crystal	space group	method	remark	result
Ba0.5Sr0.5TiO3/KTa0.75Nb0.25O3 heterojunction, pseudomorphic on KTaO3(001)	-	an ML model of a dielectric-dependent hybrid+SOC	this method failed a lab check	barrier height for electrons going from Ba0.5Sr0.5TiO3 to KTa0.75Nb0.25O3 -0.12 eV
orthorhombic Cu2ThSe3	Cccm, #66	ML-r2SCAN	-	high-frequency dielectric constant ε_∞ (r2SCAN) 9.6
Ni3Ge on 6H-SiC(0001)	-	ML-r2SCAN with HSE06 band edges	this method failed a lab check	Schottky barrier height for electrons 1.20 eV
amorphous Sb76In24 oxide	-	ML-r2SCAN+rVV10	a learned potential made the glass	Young's modulus E 91 GPa